Surrogate-model predictions

1. α-Al2O3, extra Al atom between lattice sites directly beside an interstitial O atom: estimated HSE06 (remark: shallow levels aren't counted) position of the +1/0 level above the VBM 6.94 eV
2. 4H-silicon carbide, complex of a substitutional Cl impurity at the Si site and a substitutional vanadium impurity at the Si site: ML-predicted HSE06 (remark: shallow levels aren't counted) (2+/3+) thermodynamic transition level above the valence band edge 0.36 eV
3. monoclinic HfO2, B on Hf's site next to interstitial Cu: surrogate HSE06 (remark: shallow levels aren't counted) transition level above valence band (+1/0) 2.81 eV
4. HfZrO4 [Pc], Sb_Hf substitution paired with Ti substituting for Hf, an ordered alloy: estimated HSE06 (remark: shallow levels aren't counted) +2/+1 thermodynamic level below the CBM 5.17 eV
5. GaSb [F-43m], vacancy-mediated Ge diffusion, zinc-blende, on Ga's site, paired with a vacancy of Ga, charge +2: surrogate r2SCAN kinetic barrier to long-range diffusion 1.88 eV
6. monoclinic ZrO2 [P21/c], first-neighbour pair formed by substitutional Zn on the Zr site and the Mg_Zr substitutional defect: surrogate HSE06 (remark: shallow levels aren't counted) location of ε(0/-1) above the valence band edge 1.15 eV
7. wurtzite GaN, Ca_Ga substitutional defect as a nearest neighbour of the Y-on-Ga substitution: ML-estimated HSE06 (remark: shallow levels aren't counted) energy of the +1/0 transition above the valence band top 0.11 eV
8. diamond cubic Si [Fd-3m], nearest-neighbor pair of an extra, interstitial Si atom and C on the Si site: estimated HSE06 binding energy in the neutral charge state 1.39 eV